Approximate values from a learned model.

According to ML-r2SCAN, the trigonal Ti2RhBeAl2 (0001) surface [No. 149] has a γ_surf of 1.9 J m-2.
According to ML-r2SCAN, YbFe2Ir2Sn12 [C2/m] has a bulk modulus B of 79 GPa.
At the ML-r2SCAN+rVV10 level, bilayer Ta4Co2PdS12 (remark: this method failed a lab check) shows an interfacial work of separation of 0.34 J m-2.
According to ML-r2SCAN+rVV10 with HSE06 band edges, Li-terminated γ-LiAlO2-type LiAlO2(101) covered by TiAl(101) has an n-type Schottky barrier of 1.8 eV.
According to ML-LDA, orthorhombic ScSbO4 [No. 65] has a shear elastic modulus of 98 GPa.
At the ML-r2SCAN+rVV10 level, monoclinic BaSn2S3 [No. 15] (absolute temperature 300 K) shows a phonon thermal conductivity of the isotopically pure crystal of 0.9 W/m·K.
According to ML-r2SCAN, glassy Te0.71Ti0.2La0.05Si0.04O1.98 (remark: a learned potential made the glass) has a static dielectric constant ε0 of 22.
According to ML-r2SCAN+U and HSE06, orthorhombic AuPO4 (gold(III) phosphate) [No. 62] has a high-frequency relative permittivity of 3.7.
According to ML-r2SCAN+rVV10, bilayer NbOsS4 (remark: this method failed a lab check) has an interfacial work of separation of 0.37 J m-2.
According to an ML model of the study of adsorption in HSE06 (starting from r2SCAN's structures), a (0001)-oriented surface of hexagonal WSe2 (tungsten(IV) selenide) [No. 194] has an E_ads of CO (HSE06) of -0.1 eV.
According to ML-r2SCAN, LaCuO2 [P63/mmc] (at 300 K) has a phonon thermal conductivity of the isotopically pure crystal of 13 W/m·K.
According to ML-r2SCAN+rVV10, SnAs2Te4 (2L) (remark: this method failed a lab check) has an interfacial work of separation of 0.34 J m-2.
At the ML-r2SCAN level, a neutral missing scandium atom in tetragonal ScRhZn2 [No. 139] (Sc-rich chemical potentials) shows an E_f of 2.2 eV.
According to ML-r2SCAN+rVV10, the (10-1) surface of BiSb3O6 [P21/m] (from the bulk band edges) has a VBM depth below vacuum of 5.2 eV.
At the ML-r2SCAN and r2SCAN+rVV10 level, orthorhombic Bi2TeSe2 [No. 25] shows an εs of 77.
At the ML-HSE06+SOC level, the GaSb0.4375As0.5625/In0.25Ga0.75As0.8125Sb0.1875 heterojunction (substrate: GaAs(001)) (remark: this method failed a lab check) shows a conduction band step from GaAs0.5625Sb0.4375 to In0.25Ga0.75As0.8125Sb0.1875 of -0.3 eV.
According to ML-r2SCAN, Be in Pt at 900 K has a GB segregation free energy of -0.4 eV.
At the ML model of a dielectric-dependent hybrid+SOC level, PbZrO3/LaScO3 on SrZr0.5Hf0.5O3(001) (remark: this method failed a lab check) shows a valence band step from LaScO3 to PbZrO3 of 0.8 eV.
At the ML-r2SCAN+rVV10 level, PbBi2S4 (2L) (remark: this method failed a lab check) shows an interfacial work of separation of 0.28 J m-2.
According to ML-r2SCAN, triclinic Sc6Ti2Tl3Zn3P9O39 [No. 2] has an effective mass of electrons of 26 mₑ.
At the ML-r2SCAN level, the hexagonal PaPt2Sn (11-20) surface [No. 194] shows a γ_surf of 1.4 J m-2.
According to ML-HSE06, a zinc-on-sulfur antisite defect in trigonal ordered Mg0.5Zn0.5S [No. 156] (remark: further charges may be stable) has a (0/-1) thermodynamic transition level above the valence band edge of 3.3 eV.
According to ML-HSE06, LaF5 [I4/m] has an estimated energy gap of 3.9 eV.
At the ML-r2SCAN level, the tetragonal NaCd2InS4 (001) surface [No. 121] (from the bulk band edges) shows a VBM depth below vacuum of 5.7 eV.